Rough figures, taken from calculations and perturbed at random

Q: What does approximate HSE06 give for Sn on Hf's site next to interstitial H in monoclinic HfO2?
A: The energy gain upon Sn_Hf(-2) + H_i(-1) → Sn_Hf–H_i(-3) is -0.26 eV.

Q: What does approximate HSE06 give for the nearest-neighbour configuration of Ca occupying one Al site and a single Ti atom replacing Al in alpha-Al2O3 (R-3c)?
A: The energy gain upon Ca_Al(+1) + Ti_Al(+1) → Ca_Al–Ti_Al(+2) is 0.26 eV.

Task: estimate the approximate HSE06 result for a complex of B on the C site and substitutional Ge on the Si sublattice in 4H-SiC.
Answer: ε(0/-1) above the valence band maximum 1.08 eV

Q: What does approximate DFT (r2SCAN) give for interstitial vanadium diffusion in zinc-blende boron nitride (F-43m, no. 216) (q=+2, unpaired electrons: 3) (remark: If the spin changes on the way, to 1 unpaired electrons, the barrier in r2SCAN could be as low as 1.42 eV; If the spin changes on the way, to 1 unpaired electrons, the barrier in HSE06 could be as low as 1.44 eV)?
A: The migration barrier in all three dimensions is 1.86 eV.

Q: What does approximate HSE06 give for a La atom occupying a Hf site next to W in place of one Hf atom in HfZrO4 (Pc) (an ordered alloy)?
A: The energy of the +1/0 transition above the valence band top is 3.21 eV.

Task: estimate the approximate HSE06 result for a nearest-neighbor pair of a vacancy on the N site and a B atom occupying an Al site in wurtzite AlN (remark: B_Al–v_N can rearrange into a lower defect).
Answer: +2/+1 thermodynamic level below the CBM 4.27 eV

Q: What does approximate HSE06 give for a complex of S on the Si site and the Si vacancy in silicon?
A: The ε(+1/0) above the valence band maximum is 0.28 eV.

Task: estimate the approximate HSE06 result for Al on Ga's site next to Al on Ga's site in β-Ga2O3.
Answer: association energy for Al_Ga(0) + Al_Ga(0) → Al_Ga–Al_Ga(0) 0.08 eV

Q: What does approximate HSE06 give for In at a Ge site paired with the Ge vacancy in Ge-I?
A: The transition level below conduction band (0/-1) is 0.74 eV.

Q: What does approximate HSE06 give for Zn on In's site next to a vacancy of In in ZB InP (remark: Zn_In–v_In(0) can rearrange into a lower defect; the host may rearrange around Zn_In–v_In(0); Zn_In–v_In can rearrange into a lower defect; v_In can rearrange into a lower defect)?
A: The equilibrium binding energy at mid-gap is 1.47 eV.

Task: estimate the approximate HSE06 result for a Si atom occupying a Ga site paired with a V_N vacancy in wurtzite GaN (P63mc).
Answer: stabilization energy of the pair in Si_Ga(+1) + v_N(-1) → Si_Ga–v_N(0) -0.12 eV

Q: What does approximate HSE06 give for carbon in place of one lanthanum atom in hexagonal La2O3 (remark: C_La(-5) may not be converged; C_La can rearrange into a lower defect; the host may rearrange around C_La(-5); the host may rearrange around C_La(-4))?
A: The ε(-4/-5) above the valence band maximum is 4.44 eV.